Predictions of a model fitted to DFT for materials that may not exist (not simulated directly):

Within ML-r²SCAN, amorphous ZrYGeO<sub>x</sub> (Zr:Y:Ge = 42:32:26) (remark: a learned potential made the glass) is found to have a low-frequency dielectric constant of 17.
amorphous TaInZnO<sub>x</sub> (Ta:In:Zn = 49:41:10) was studied in ML-r²SCAN (remark: a learned potential made the glass), where its low-frequency dielectric constant equals 18.
Within ML-r²SCAN, amorphous Ge–Te–Se (48 at.% Ge, 33 at.% Te and 19 at.% Se) (remark: a learned potential made the glass) is found to have a low-frequency dielectric constant of 28.
Within ML-r²SCAN, amorphous Sn-Hf-O-N (cation ratio Sn:Hf = 87:13, N/(N+O) = 0.19) (remark: a learned potential made the glass) is found to have a low-frequency dielectric constant of 19.
Within ML-r²SCAN, amorphous Sc–As–Te (60 at.% Sc, 19 at.% As and 21 at.% Te) (remark: a learned potential made the glass) is found to have a low-frequency dielectric constant of 18.
amorphous Sn–Se (21 at.% Sn and 79 at.% Se) was studied in ML-r²SCAN (remark: a learned potential made the glass), where its low-frequency dielectric constant equals 12.
Within ML-r²SCAN, amorphous Al-Si-La-Hf-O-N (cation ratio Al:Si:La:Hf = 49:19:18:14, N/(N+O) = 0.43) (remark: a learned potential made the glass) is found to have a low-frequency dielectric constant of 14.
amorphous Hf59Zr32Mn9 oxide was studied in ML-r²SCAN (remark: a learned potential made the glass), where its low-frequency dielectric constant equals 20.